LiAg2LaF6 (space group Fm-3m) was studied in ML-r²SCAN, where its estimated band gap equals 2.95 eV.
NbRhCuGa (211) (space group F-43m) was studied in an ML model of the study of adsorption in HSE06 (starting from r²SCAN's structures), where its adsorption energy of H by HSE06 equals -0.83 eV.
Zr2TiO6 (space group P321) was studied in ML-r²SCAN, where its static dielectric constant equals 48.6.
Within ML-HSE06, Fr5Ti4O6F9 (space group P63/mmc) is found to have an estimated band gap of 4.67 eV.